Calculated results with some random noise added

At the approximate HSE06 level, the +2 state of Pt in interstitial configuration in YF3 (space group Pnma) (orthorhombic) shows a migration barrier (along [0 1 0]) of 1.75 eV.
According to approximate HSE06, H atom at an interstitial site carrying total charge +1 in SiC (space group P63mc) (4H) has a migration enthalpy (within the (0 0 1) plane) of 0.72 eV.
At the approximate r2SCAN level, diffusing Pd interstitials with charge 0 in wurtzite GaN shows a migration barrier (within the (0 0 1) plane) of 1 eV.
At the approximate r2SCAN level, tungsten migration by the interstitial mechanism in InGaZnO4 (space group P2/m) (ordered crystalline, charge +4) (remark: In r2SCAN a form with the displaced host atom further from the guest, or the host further rearranged, lies up to 0.8 eV below the lowest compact form) shows a migration enthalpy (along [0 1 0]) of 0.98 eV.
According to approximate r2SCAN, substitutional Co on the Cu sublattice diffusing with a Cu vacancy in Cu (fcc) has a migration energy (in all three dimensions) of 1.34 eV.
At the approximate r2SCAN level, mobile interstitial Mo with charge +1 in WS2 (bulk 2H, unpaired electrons: 5) (remark: r2SCAN's barrier changed by -0.10 eV from the smaller supercell to the larger, so it may not be converged in the cell's size) shows a hopping barrier for long-range diffusion (within the (0 0 1) plane) of 1.08 eV.
According to approximate r2SCAN, Mo_W with a neighbouring V_W in bcc W has a migration barrier (in all three dimensions) of 2.14 eV.
According to approximate HSE06, the Ni interstitial with charge +1 in GeO2 (α-quartz, unpaired electrons: 1) has a rate-limiting migration barrier (along [0 0 1]) of 0.36 eV.
According to approximate r2SCAN, Pt substituting Ir and migrating via a Ir vacancy in Ir (fcc) has a hopping barrier for long-range diffusion (in all three dimensions) of 2.92 eV.
According to approximate HSE06, the -2 state of S_i in Al2O3 (θ-phase) has a migration barrier (along [0 1 0]) of 1.92 eV.
At the approximate r2SCAN level, Ta on interstitial sites, q = +5 in SrTiO3 (space group I4/mcm) (tetragonal) shows a migration barrier (in all three dimensions) of 3.48 eV.
According to approximate r2SCAN, Zn_La + V_La complex, q = -4 in La2O3 (hexagonal) (remark: The guest and the vacancy have formal charges of one sign, so they may repel, and be kept together only by the definition) has a hopping barrier for long-range diffusion (within the (0 0 1) plane) of 1.32 eV.